Compound & Space group & Case & Theory & Remark & Result \\
\hline
Im-3m W(110) on Cmc21 Ca3Ti2O7(100) & - & - & ML-r²SCAN+rVV10 with HSE06 band edges & this method failed a lab check & barrier height Φ$_{Bn}$ 0.19 eV \\
BaF$_{3}$In & R3m & - & ML-r²SCAN & - & bulk modulus K 32.9 GPa \\
Ir3Cd on amorphous SiO2 & - & - & ML-r²SCAN & a learned potential made the glass; this method failed a lab check & effective gate work function φ$_{m}$,eff 4.03 eV \\
Al$_{0.7}$Dy$_{0.3}$O$_{1.5}$/GaN & - & - & ML-r²SCAN with hybrid band edges & a learned potential made the glass; this method failed a lab check; 4f levels left out & conduction-edge offset (insulator relative to the semiconductor) 2.16 eV \\
Ti$_{3}$ScN$_{3}$ (titanium scandium nitride) & P4mm, no. 99 & - & ML-r²SCAN & - & resistivity ρ at 300 K 35.5 μΩ-cm \\
Ba3SrMn2O8 & I-4m2 & at 300 K & ML-r²SCAN+U & - & monoisotopic lattice thermal conductivity 2.60 W/(m·K) \\
crystalline IrPd on amorphous HfO2 & - & - & ML-r²SCAN & a learned potential made the glass & work of separation with slabs frozen at the interface geometry 1.33 J m⁻² \\
SbAs9 & P21/m & (010) surface & ML-r²SCAN & - & ionization potential (IP) 5.01 eV \\